Machine-learning estimates, not calculations

With surrogate HSE06, we obtain for In_Ga–Mnᵢ in gallium nitride (GaN) a binding energy Eb ((In_Ga–Mnᵢ)⁺³ formed from In_Ga⁰ + Mnᵢ⁺³, positive if bound) of 0.01 eV.
Calculations on Y on Hf's site next to interstitial Cu in HfO2 [Pca21] with surrogate HSE06 (remark: shallow levels aren't counted) yield a charge-state transition level (-2/-4) referenced to the VBM of 6 eV.
With ML-HSE06, we obtain for P on O's site next to Si on Zr's site in monoclinic ZrO2 [P21/c] (remark: shallow levels aren't counted) a charge-state transition level (+5/+3) referenced to the VBM of 2.18 eV.
Calculations on Cr migration by the interstitial mechanism in Al2O3 [C2/m] (θ-phase, charge +1) with estimated r²SCAN yield a migration barrier of 0.41 eV.
Calculations on B_C–Oᵢ in C [Fd3̄m] with ML-predicted HSE06 yield a binding energy Eb ((B_C–Oᵢ)⁻¹ formed from B_C⁻¹ + Oᵢ⁰, positive if bound) of 0.28 eV.
With estimated HSE06, we obtain for C_La–Hf_La in hexagonal La₂O₃ [P3̄m1] a binding energy Eb ((C_La–Hf_La)⁻² formed from C_La⁻³ + Hf_La⁺¹, positive if bound) of 0.98 eV.
Calculations on germanium-vacancy-assisted migration of germanium-site iron in rutile GeO₂ [P4₂/mnm] (q=0) with ML-r²SCAN yield a migration barrier of 2.99 eV.
Calculations on C_Si–Cd_Si in low quartz (SiO₂) with estimated HSE06 yield a binding energy Eb ((C_Si–Cd_Si)⁻¹ formed from C_Si⁰ + Cd_Si⁻¹, positive if bound) of 1.24 eV.
Calculations on Be_Si–H_C in 4H-SiC with ML-HSE06 (remark: shallow levels aren't counted) yield a charge-state transition level (-1/-2) referenced to the VBM of 2.15 eV.
Calculations on As_Zn–V_O in zinc oxide (ZnO) with ML-HSE06 yield a binding energy Eb ((As_Zn–V_O)⁺³ formed from As_Zn⁺¹ + V_O⁺², positive if bound) of 0.16 eV.